Within ML-DFT (r2SCAN), Al3 Fe1 Nb1 in C2/m is found to have a formation energy of -0.22 eV per atom.
Al1 Bi8 O22 Pd2 Sb1 Sr4 in P-1 was studied in ML-G0W0 with spin-orbit coupling, where its predicted band gap equals 2.63 eV.